Estimates, from a fitted model

# ML-estimated energy gap [electron volts]; ML-estimated Debye temperature Θ_D [K]
K1.5Na0.5CaS2O8: 7.7 391
FeCl3O9: 3.0 266
LaBiW2O9: 3.4 302
SrEr2Zr2As2O11: 3.8 396
Cu3AsO4Br: 2.3 276
Sr2V4(MoO6)3: 1.6 356
Gd3H4C6O4: 4.1 338
CsSmHfW2O10: 3.8 330